Compound  Space group  Theory  Estimated energy gap [eV]
ordered Lu6Zr5Ge0.5Si0.5Se21  #1  ML-HSE06 hybrid DFT  1.41
Y7Ag7PdO  #127  ML-HSE06 hybrid DFT  0.00
C6H5O3VSi  #9  ML-HSE06 hybrid DFT  3.77
Y4C3  #220  ML-GW (G0W0@r2SCAN)  1.06
AcVO4  #36  ML-G0W0 with spin-orbit coupling  3.78
TcAs  #198  ML-HSE06 hybrid DFT  0.77
CaSiP3  Pna21  ML-HSE06 hybrid DFT  1.45
ordered Cs0.5K1.5LaCeS4  #1  ML-HSE06 hybrid DFT  2.86